At the ML-r²SCAN+rVV10 with HSE06 band edges level, the MoS$_{2}$(0001) (R3m)/PrOI(001) (P4/nmm) heterojunction (remark: 4f levels left out) shows a valence offset (film less substrate) of 1.17 eV.
At the ML-r²SCAN+rVV10 with HSE06 band edges level, the Ga$_{2}$AsP(112) (P$\bar{4}$m2) [zincblende (110)]/CuGaS$_{2}$(101) (I$\bar{4}$2d) heterojunction shows a valence offset (film less substrate) of 0.43 eV.
At the ML-r²SCAN+rVV10 with HSE06 band edges level, P31c Si3N4(10-10) on R-3c LaAlO3(11-20) shows a valence offset (film less substrate) of 2.05 eV.
According to ML-r²SCAN+rVV10 with HSE06 band edges, the SrTiO$_{3}$(100) (Pm$\bar{3}$m)/ZnO(0001)A (P6$_{3}$mc) heterojunction, fit 2 has a valence offset (film less substrate) of 0.18 eV.
At the ML-r²SCAN+rVV10 with HSE06 band edges level, the Gd$_{3}$BiO$_{3}$(100) (C2/m)/GaAs(100) (F$\bar{4}$3m) heterojunction (remark: 4f levels left out) shows a valence offset (film less substrate) of 1.21 eV.
At the ML-r²SCAN+rVV10 with HSE06 band edges level, P63mc CdS(11-20) on P3121 AlAsO4(01-12) shows a valence offset (film less substrate) of 2.52 eV.
According to ML-r²SCAN+rVV10 with HSE06 band edges, Cmc21 Si2N2O(110) on Pmc21 AlGaN2(010) [wurtzite (10-10)] has a valence offset (film less substrate) of -0.25 eV.
At the ML-r²SCAN+rVV10 with HSE06 band edges level, the OsP$_{2}$(101) (Pnnm)/BaTiO$_{3}$(110) (P4mm) heterojunction, fit 2 shows a valence offset (film less substrate) of 2.74 eV.
At the ML-r²SCAN+rVV10 with HSE06 band edges level, the InAs(111)A (F$\bar{4}$3m)/Cu$_{2}$O(111) (Pn$\bar{3}$m) heterojunction shows a valence offset (film less substrate) of 0.68 eV.
At the ML-r²SCAN+rVV10 with HSE06 band edges level, R-3m LaSb5O12(10-14) on I-42d CuGaSe2(110) shows a valence offset (film less substrate) of -2.56 eV.
According to ML-r²SCAN+rVV10 with HSE06 band edges, the InSb(111)A (F$\bar{4}$3m)/CaCrO$_{4}$(110) (I4$_{1}$/amd) heterojunction has a valence offset (film less substrate) of 3.38 eV.
According to ML-r²SCAN+rVV10 with HSE06 band edges, the Y$_{3}$Al$_{5}$O$_{12}$(110) (Ia$\bar{3}$d)/Si$_{3}$N$_{4}$(10$\bar{1}$0) (P6$_{3}$/m) heterojunction has a valence offset (film less substrate) of -1.94 eV.
According to ML-r²SCAN+rVV10 with HSE06 band edges, the ScPtSb(100) (F$\bar{4}$3m)/SnSb$_{2}$Te$_{4}$(0001) (R$\bar{3}$m) heterojunction has a valence offset (film less substrate) of 0.66 eV.
At the ML-r²SCAN+rVV10 with HSE06 band edges level, the ZnSe(110) (F$\bar{4}$3m)/SnS$_{2}$(0001) (P$\bar{3}$m1) heterojunction shows a valence offset (film less substrate) of 1.16 eV.
At the ML-r²SCAN+rVV10 with HSE06 band edges level, the ZrO$_{2}$(001) (P4$_{2}$/nmc)/CuInS$_{2}$(101) (I$\bar{4}$2d) heterojunction shows a valence offset (film less substrate) of -3.28 eV.
At the ML-r²SCAN+rVV10 with HSE06 band edges level, the Mg$_{2}$SiO$_{4}$(100) (Pnma)/CuAlSe$_{2}$(110) (I$\bar{4}$2d) heterojunction, fit 2 shows a valence offset (film less substrate) of -2.61 eV.